Machine-learning estimates, not calculations

## LuRh2 (111) on a Ti2C (111) substrate
ML-r²SCAN+rVV10 results
work of separation (WoS): 5.6 J m⁻²

## CrO2 (100) on a TaN (10-11) (P-6m2) substrate
ML-r²SCAN+rVV10 results
work of separation (WoS): 3.66 J m⁻²

## ScCl3 (0001) on a MgO2H2 (0001) substrate
ML-r²SCAN+rVV10 results
work of separation (WoS): 0.21 J m⁻²

## Li (111) on a hexagonal BN (0001) substrate
ML-r²SCAN+rVV10 results
remark: this method failed a lab check: work of separation
work of separation (WoS): 0.26 J m⁻²

## Fm-3m Au(110) on C2/m As2Te3(100)
ML-r²SCAN+rVV10 results
remark: this method failed a lab check: work of separation
work of separation (WoS): 0.85 J m⁻²

## SrSe (100) on a KMgF3 (100) substrate
ML-r²SCAN+rVV10 results
work of separation (WoS): 0.47 J m⁻²

## Nb (110) on an AuSn (10-11) substrate
ML-r²SCAN+rVV10 results
work of separation (WoS): 2.89 J m⁻²

## P4/mmm NbIr(100) on Pm-3m ScF3(100)
ML-r²SCAN+rVV10 results
remark: this method failed a lab check: work of separation
work of separation (WoS): 1.06 J m⁻²

## AlTi4N3 (0001) on a HfSi (001) substrate
ML-r²SCAN+rVV10 results
work of separation (WoS): 3.7 J m⁻²

## Im-3m Ta(111) on Pm-3m YMg(111)
ML-r²SCAN+rVV10 results
work of separation (WoS): 3.02 J m⁻²

## P4/mmm BaNb7O9(001) on Pm-3m TiRe(100)
ML-r²SCAN+rVV10 results
work of separation (WoS): 2.06 J m⁻²

## cubic perovskite-type KMgF3 (110) with a K (110) overlayer
ML-r²SCAN+rVV10 results
remark: this method failed a lab check: a work of adhesion's change between two substrates
interfacial cleavage energy: 0.38 J m⁻²